Surrogate-model predictions

crystal, method, remark, work of separation [J/m²]
Fm-3m Co2MnGe(100) on I4/mmm SrO2(001), ML-predicted r2SCAN+rVV10, this method failed a lab check: work of separation, 2.62
C2/m CuAl(11-2) grown on I-42d AgGaTe2(110), ML-predicted r2SCAN+rVV10, this method failed a lab check: work of separation, 1.2
P213 FeSi(110) grown on P3121 Te(10-10), ML-predicted r2SCAN+rVV10, -, 1.64
Fm-3m TaN(100) on P63/mmc SrCuAs(10-10), ML-predicted r2SCAN+rVV10, this method failed a lab check: work of separation, 1.25
P63/mmc PtSb(10-10) on I4122 CdAs2(110), ML-predicted r2SCAN+rVV10, this method failed a lab check: work of separation, 0.87
P-3m1 Mg3Sb2(10-11) grown on Fm-3m SnF3(100), ML-predicted r2SCAN+rVV10, -, 0.58
I41/amd NbBO4(110) grown on P42/mnm MgF2(101), ML-predicted r2SCAN+rVV10, -, 1.31
R-3m Bi2Te3(0001) on Fm-3m ScN(100), ML-predicted r2SCAN+rVV10, -, 0.46
Fd-3m LaRu2(110) grown on Fd-3m TiW(110) [bcc (110)], ML-predicted r2SCAN+rVV10, -, 4.6
Fm-3m Pb(100) grown on Fm-3m Na2Se(110), ML-predicted r2SCAN+rVV10, this method failed a lab check: work of separation, 0.44
Pm-3m ScPt(110) grown on R-3m KDyS2(10-14), ML-predicted r2SCAN+rVV10, this method failed a lab check: work of separation, 1.03
Im-3m Cs(110) grown on Cmcm CaAg(001), ML-predicted r2SCAN+rVV10, -, 0.51
Cmcm VB(010) grown on P-4m2 InGaAs2(001) [zincblende (100)], ML-predicted r2SCAN+rVV10, this method failed a lab check: work of separation, 2.75
Fd-3m MgCu2(100) grown on Cmcm ScGe(010), ML-predicted r2SCAN+rVV10, -, 2.03
Fm-3m ThP(100) grown on P6/mmm YSi2(11-20), ML-predicted r2SCAN+rVV10, -, 1.36
F-43m GaP(110) grown on Ia-3 Dy2O3(110), ML-predicted r2SCAN+rVV10, -, 1.41